Calculated results with some random noise added

At the approximate HSE06 hybrid DFT level, a Si atom occupying an Y lattice site paired with a Zr atom occupying an Y lattice site in cubic Y2O3 (Ia-3, no. 206) shows a binding energy Eb for neutral defects (> 0 is attractive) of 1.03 eV. According to approximate HSE06 hybrid DFT, Sn on Ga's site next to a vacancy of O in InGaZnO4 (P2/m) (an ordered alloy) has a transition level ε(3+/+) measured from the VBM of 0.95 eV. According to approximate HSE06 hybrid DFT, a Ge atom occupying a Si lattice site paired with a C interstitial in 4H-SiC has a binding energy Eb for Ge(Si)[0] + C(i)[0] → (Ge(Si)-C(i))[0] (> 0 is attractive) of 0.12 eV. At the approximate HSE06 hybrid DFT level, a Ca atom occupying an Al lattice site paired with a Ti atom occupying an Al lattice site in α-Al2O3 (R-3c, no. 167) shows a transition level ε(−/2−) measured from the VBM of 7.19 eV. At the approximate HSE06 hybrid DFT level, a N-on-O antisite defect paired with an O-site vacancy in sinoite (Si2N2O) shows a transition level ε(+/0) measured from the VBM of 1.96 eV. According to approximate HSE06 hybrid DFT, Ag on Zn's site next to N on O's site in wurtzite ZnO (P63mc) has a transition level ε(3+/2+) measured from the VBM of 0.12 eV. According to approximate HSE06 hybrid DFT, a Hf atom occupying a Si lattice site paired with a Cu interstitial defect in low quartz (SiO2) has a transition level ε(2+/+) measured from the VBM of 0.91 eV. According to approximate r2SCAN meta-GGA, He hopping between interstitial positions in rhombohedral YOF (R-3m, no. 166) (net charge 0) has a migration barrier in the (0 0 1) plane of 1.69 eV. According to approximate HSE06 hybrid DFT, a Re atom occupying a W lattice site paired with a W-site vacancy in tungstenite (WS2) (P63/mmc, no. 194) (remark: Re_W–v_W(-3) may not be converged; the donor level of Re_W is probably too deep; v_W(-3) may not be converged) has a binding energy Eb for Re(W)[0] + V(W)[3−] → (Re(W)-V(W))[3−] (> 0 is attractive) of 1.33 eV. At the approximate HSE06 hybrid DFT level, a C atom occupying a Ga lattice site paired with a F atom occupying a N lattice site in wurtzite GaN shows a binding energy Eb for C(Ga)[+] + F(N)[2+] → (C(Ga)-F(N))[3+] (> 0 is attractive) of 0.89 eV. According to approximate HSE06 hybrid DFT, a Mg atom occupying a Hf lattice site paired with an Y atom occupying a Zr lattice site in ordered Hf0.5Zr0.5O2 (Pc, no. 7) (ordered alloy) (remark: the host may rearrange around Mg_Hf–Y_Zr(+1); the host may rearrange around Mg_Hf–Y_Zr(0)) has a transition level ε(+/0) measured from the VBM of 0.49 eV. According to approximate r2SCAN meta-GGA, Si hopping between interstitial positions in rutile GeO2 (P42/mnm, no. 136) (net charge +4) has a migration energy (Em) parallel to [0 0 1] of 0.9 eV. At the approximate HSE06 hybrid DFT level, interstitial H next to interstitial H in 2H-WSe2 (P63/mmc) shows a binding energy Eb for H(i)[0] + H(i)[0] → (H(i)-H(i))[0] (> 0 is attractive) of 1.81 eV. According to approximate r2SCAN meta-GGA, Zr hopping between interstitial positions in polar orthorhombic HfO2 (Pca21, no. 29) (doubly positive, unpaired electrons: 2) (remark: The search reached its limit of time before it had tried every likely hop, so a lower path is likelier than usual; r2SCAN's barrier changed by +0.51 eV from the smaller supercell to the larger, so it may not be converged in the cell's size; If the spin changes on the way, to 0 unpaired electrons, the barrier in r2SCAN could be as low as 2.00 eV; If the spin changes on the way, to 0 unpaired electrons, the barrier in HSE06 could be as low as 2.05 eV) has a migration barrier in the (0 1 0) plane of 2.99 eV. At the approximate HSE06 hybrid DFT level, a N atom occupying an O lattice site paired with a F interstitial defect in baddeleyite (ZrO2) (remark: N_O–F_i(0) can rearrange into a lower defect; N_O–F_i can rearrange into a lower defect) shows a transition level ε(0/2−) measured from the VBM of 2 eV. According to approximate HSE06 hybrid DFT, Cl on S's site next to F on S's site in 2H-MoS2 (P63/mmc) has a binding energy Eb for Cl(S)[+] + F(S)[0] → (Cl(S)-F(S))[+] (> 0 is attractive) of 0.17 eV. According to approximate HSE06 hybrid DFT, a substitutional Si impurity paired with a substitutional Sn impurity in alpha-Ge has a binding energy Eb for Si(Ge)[0] + Sn(Ge)[0] → (Si(Ge)-Sn(Ge))[0] (> 0 is attractive) of -0.37 eV. At the approximate HSE06 hybrid DFT level, Zn on Ga's site next to a vacancy of As in zinc-blende GaAs (F-43m) shows a transition level ε(2+/0) measured down from the CBM of 1.15 eV. According to approximate HSE06 hybrid DFT, Pt on Si's site next to interstitial H in diamond cubic Si (Fd-3m) (remark: at or just beyond a band edge in HSE06) has a transition level ε(−/2−) measured from the VBM of 1.4 eV. According to approximate HSE06 hybrid DFT, a Ca atom occupying a La lattice site paired with a Ca atom occupying a La lattice site in rhombohedral LaAlO3 has a binding energy Eb for Ca(La)[−] + Ca(La)[−] → (Ca(La)-Ca(La))[2−] (> 0 is attractive) of 0.19 eV. At the approximate HSE06 hybrid DFT level, a Mg atom occupying a Si lattice site paired with a Si-on-N antisite defect in beta-Si3N4 shows a binding energy Eb for Mg(Si)[2−] + Si(N)[+] → (Mg(Si)-Si(N))[−] (> 0 is attractive) of 0.21 eV. According to approximate HSE06 hybrid DFT, Ge hopping between interstitial positions in bixbyite Sc2O3 (Ia-3, no. 206) (net charge 0) has a migration barrier for 3D percolation of 1.02 eV. According to approximate HSE06 hybrid DFT, a vacancy of Si next to interstitial H in HfSiO4 (I41/amd) (remark: the host may rearrange around v_Si–H_i(0); v_Si(0) can rearrange into a lower defect; v_Si can rearrange into a lower defect) has a binding energy Eb for neutral defects (> 0 is attractive) of 6.65 eV. At the approximate HSE06 hybrid DFT level, Cl hopping between interstitial positions in ordered zinc-blende In0.5Ga0.5As (P-4m2, no. 115) (singly negative) (remark: The lowest form's or the saddle's largest moves, in the smaller cell and then in HSE06, add up to over 0.8 Å, so HSE06's value is less sure) shows a migration barrier in the (0 0 1) plane of 0.77 eV. At the approximate HSE06 hybrid DFT level, a Zn-site vacancy paired with a H interstitial defect in zinc-blende ZnSe (remark: the host may rearrange around v_Zn–H_i(+1)) shows a transition level ε(+/−) measured from the VBM of -0.31 eV. According to approximate HSE06 hybrid DFT, a H interstitial defect paired with a H interstitial defect in zinc-blende Si0.5Ge0.5 (ordered alloy) has a binding energy Eb for neutral defects (> 0 is attractive) of 2.73 eV. According to approximate HSE06 hybrid DFT, a S atom occupying an O lattice site paired with an O-site vacancy in β-Ga2O3 (remark: S_O–v_O(+6) may not be converged; the host may rearrange around S_O–v_O(+6); S_O(+4) may not be converged; the host may rearrange around S_O(+4)) has a binding energy Eb for S(O)[4+] + V(O)[2+] → (S(O)-V(O))[6+] (> 0 is attractive) of -1.49 eV. At the approximate HSE06 hybrid DFT level, Cl hopping between interstitial positions in rutile SnO2 (P42/mnm, no. 136) (singly negative) shows a migration energy (Em) parallel to [0 0 1] of 0.56 eV. According to approximate r2SCAN meta-GGA, vanadium hopping between interstitial positions in zinc-blende GaSb (F-43m, no. 216) (singly positive, unpaired electrons: 4) (remark: In r2SCAN, at the lowest form, a mostly filled level lies 0.12 eV above the host's conduction edge, so with that method's gap the defect may not hold this charge there) has a migration barrier for 3D percolation of 0.64 eV. According to approximate HSE06 hybrid DFT, a C atom occupying a B lattice site paired with a Mg atom occupying a B lattice site in h-BN has a binding energy Eb for neutral defects (> 0 is attractive) of 3.53 eV. At the approximate HSE06 hybrid DFT level, Te on P's site next to a vacancy of P in zinc-blende GaP (F-43m) (remark: Te_P–v_P can rearrange into a lower defect; v_P can rearrange into a lower defect) shows a binding energy Eb for Fermi energy at the valence band edge (> 0 is attractive) of -0.29 eV. According to approximate HSE06 hybrid DFT, As on Te's site next to As on Te's site in zinc-blende CdTe (F-43m) (remark: a lower state of As_Te–As_Te(+1) may be missing) has a transition level ε(2+/+) measured from the VBM of 0.65 eV.